# Surrogate-model predictions for real and hypothetical materials

Calculations on CsPb2MnBr8 [P-1] with ML-hybrid DFT (HSE06) yield a predicted E_gap of 0.85 eV.
With ML-GW (G₀W₀@r2SCAN), we obtain for Rb12AlGe4VS18 [Cm] a predicted E_gap of 3.25 eV.
With ML-hybrid DFT (HSE06), we obtain for orthorhombic Ag₅PSe₆ [Ima2, No. 46] a predicted E_gap of 0.11 eV.
With ML-hybrid DFT (HSE06), we obtain for triclinic C₆H₆CdN₄ [P1̄, No. 2] a predicted E_gap of 5.07 eV.
Calculations on triclinic HgPb₂Si₂O₇ [P1̄, No. 2] with ML-GW (G₀W₀@r2SCAN) yield a predicted E_gap of 4.42 eV.
Calculations on monoclinic Cr₂TeSe₂ [C2/m, No. 12] with ML-G0W0 with spin-orbit coupling yield a predicted E_gap of 0.48 eV.
With ML-hybrid DFT (HSE06), we obtain for monoclinic NaBrF₄ [C2/c, No. 15] a predicted E_gap of 5.07 eV.
With ML-GW (G₀W₀@r2SCAN), we obtain for tetragonal Rb₂K₂ZrO₄ [I4̄2m, No. 121] a predicted E_gap of 5.34 eV.
Calculations on cubic Cs₃RbGeSi₃ [P4̄3n, No. 218] with ML-HSE06 with spin-orbit coupling yield a predicted E_gap of 1.87 eV.
Calculations on orthorhombic ZnInAsSe [Pca2₁, No. 29] with ML-hybrid DFT (HSE06) yield a predicted E_gap of 1.24 eV.
With ML-hybrid DFT (HSE06), we obtain for hexagonal CaHf₃S₆ [P6₃/mcm, No. 193] a predicted E_gap of 0.00 eV.
Calculations on tetragonal NaAmO₂ [I4₁/amd, No. 141] with ML-hybrid DFT (HSE06) yield a predicted E_gap of 2.05 eV.